Surrogate-model predictions

Crystal; Space group; Case; Theory; Remark; Result
4H-SiC; -; La on C's site next to O on C's site; ML-HSE06; -; binding energy (positive if they attract) (La_C(+1) + O_C(+2) → La_C–O_C(+3)) 0.63 eV
ferroelectric orthorhombic HfO2; -; N at an O site beside N at an O site; estimated HSE06; shallow levels aren't counted; +1/-2 charge-state transition energy above the VBM 2.72 eV
θ-Al2O3; C2/m; 1NN complex of one Cr atom in an interstitial position with Cu substituting for Al; ML-predicted HSE06; -; binding energy of the neutral pair 5.88 eV
ZrO2; -; vacancy-mediated Al_Zr (V_Zr partner), q = -5, monoclinic; ML-estimated r2SCAN; -; migration barrier 2.25 eV
wurtzite GaN; -; Si_int with charge 0; ML-predicted r2SCAN; -; migration enthalpy 1.24 eV
silicon; -; Cl on Si's site next to O on Si's site; ML-HSE06; -; binding energy of the complex formed via Cl_Si(+2) + O_Si(0) → Cl_Si–O_Si(+2) 3.25 eV
alpha-quartz GeO2; P3121; K interstitial and one Sn atom in place of a host Ge atom side by side; ML-estimated HSE06; shallow levels aren't counted; +1/-1 ionization level above the VBM 4.24 eV